Approximate values from a learned model for known or invented materials.

ML-r2SCAN run on Al₂AgY₈ (C2/m) finished: intraband plasma frequency = 1.7 eV
ML-r²SCAN+rVV10 run on CaCuSb (P-6m2) finished: intraband plasma frequency = 1.3 eV